HfTi₄V₃Ga₃Si₂P₃ (P6̄, hexagonal), Vac_P⁰ defect
functional: ML-DFT (r2SCAN)
change in net spin moment caused by a single vacancy: 0.011 μB

MnZn5Ga2CoPt5 (Pmmm), neutral Mn vacancy
functional: ML-DFT (r2SCAN)
change in net spin moment caused by a single vacancy: 3.840 μB

Y₂PtPd₈ (P4/mmm, tetragonal), V_Y⁰ defect
functional: ML-DFT (r2SCAN)
change in net spin moment caused by a single vacancy: 0.009 μB

Fr4BaCl (P2/m), neutral Cl vacancy
functional: ML-r²SCAN+rVV10
change in net spin moment caused by a single vacancy: 0.016 μB

Li12Mg3Hf2Ge7N18 (C2/m), neutral N vacancy
functional: ML-DFT (r2SCAN)
change in net spin moment caused by a single vacancy: 0.939 μB

Ac₂BaO₄ (Cmce, orthorhombic), V_O⁰ defect
functional: ML-r²SCAN+U
change in net spin moment caused by a single vacancy: 0.010 μB

Tb₃AuO₆ (P1̄, triclinic), V_O⁰ defect
functional: ML-DFT (r2SCAN)
remark: 4f moments left out
change in net spin moment caused by a single vacancy: -0.002 μB

Ti3V2N6 (P63/mmc), neutral N vacancy
functional: ML-DFT (LDA)
change in net spin moment caused by a single vacancy: 0.014 μB

ScSbSe₃ (R3m, rhombohedral), V_Se⁰ defect
functional: ML-r²SCAN+rVV10
change in net spin moment caused by a single vacancy: 0.001 μB

Na₂HfTeO₆ (R3, rhombohedral), V_O⁰ defect
functional: ML-DFT (r2SCAN)
change in net spin moment caused by a single vacancy: -0.001 μB

Cs₃Lu₃HgCd₂Se₉ (Cmcm, orthorhombic), V_Se⁰ defect
functional: ML-r²SCAN+rVV10
change in net spin moment caused by a single vacancy: 0.000 μB

MgBaO2 (Pmn21), neutral O vacancy
functional: ML-r²SCAN+rVV10
change in net spin moment caused by a single vacancy: 0.003 μB

Zr₄₉Si₂₃ (P422, tetragonal), V_Zr⁰ defect
functional: ML-DFT (r2SCAN)
change in net spin moment caused by a single vacancy: 0.004 μB

ScGa(PO₄)₂ (C2/m, monoclinic), V_O⁰ defect
functional: ML-hybrid DFT (HSE06)
change in net spin moment caused by a single vacancy: 0.002 μB

RbPS2 (C2/m), neutral P vacancy
functional: ML-r²SCAN+rVV10
change in net spin moment caused by a single vacancy: 1.017 μB

TiIrSi (Pnma), neutral Ti vacancy
functional: ML-DFT (r2SCAN)
change in net spin moment caused by a single vacancy: -0.002 μB

Sr₂Nb₈O₁₁ (I4/mmm, tetragonal), V_O⁰ defect
functional: ML-DFT (r2SCAN)
change in net spin moment caused by a single vacancy: 0.007 μB

Al₆MoPtO₁₂ (P6₃22, hexagonal), V_O⁰ defect
functional: ML-r²SCAN+U
change in net spin moment caused by a single vacancy: -0.001 μB

Mn₂VO₃(PO₄) (Cm, monoclinic), Vac_O⁰ defect
functional: ML-r²SCAN+U
change in net spin moment caused by a single vacancy: 1.881 μB

Ba₈Sn₈O₂₃ (Pm, monoclinic), V_O⁰ defect
functional: ML-r²SCAN+U
change in net spin moment caused by a single vacancy: 0.003 μB

LiAlGeS₄ (I4̄, tetragonal), V_S⁰ defect
functional: ML-DFT (r2SCAN)
change in net spin moment caused by a single vacancy: 0.001 μB

RhZn7Al6 (P3m1), neutral Zn vacancy
functional: ML-DFT (r2SCAN)
change in net spin moment caused by a single vacancy: 0.002 μB

Ag₂CoFe₃Si₄ (C222, orthorhombic), V_Ag⁰ defect
functional: ML-DFT (r2SCAN)
change in net spin moment caused by a single vacancy: 0.015 μB

Y₂Cu₇ (R3̄m, rhombohedral), V_Y⁰ defect
functional: ML-DFT (r2SCAN)
change in net spin moment caused by a single vacancy: -0.002 μB

HfAl₄C₄ (P3̄m1, trigonal), V_Al⁰ defect
functional: ML-DFT (r2SCAN)
change in net spin moment caused by a single vacancy: 0.000 μB

AlZn₂AgS₃O (P1, triclinic), V_Ag⁰ defect
functional: ML-DFT (r2SCAN)
change in net spin moment caused by a single vacancy: 0.007 μB

AuTiHf₂N₂ (P6₃/mmc, hexagonal), V_N⁰ defect
functional: ML-DFT (LDA)
change in net spin moment caused by a single vacancy: 0.003 μB

Y3Al5O12 (Ia-3d), neutral O vacancy
functional: ML-hybrid DFT (HSE06)
change in net spin moment caused by a single vacancy: -0.001 μB

BaY4AgAlBi (P4/mbm), neutral Bi vacancy
functional: ML-DFT (r2SCAN)
change in net spin moment caused by a single vacancy: 0.002 μB

CdMo₆S₈ (R3̄, rhombohedral), V_S⁰ defect
functional: ML-DFT (r2SCAN)
change in net spin moment caused by a single vacancy: 0.003 μB

W4Co4B3C (P4mm), neutral W vacancy
functional: ML-DFT (r2SCAN)
change in net spin moment caused by a single vacancy: 0.007 μB

CsMgPdF₅ (Imma, orthorhombic), V_Mg⁰ defect
functional: ML-DFT (r2SCAN)
change in net spin moment caused by a single vacancy: 1.513 μB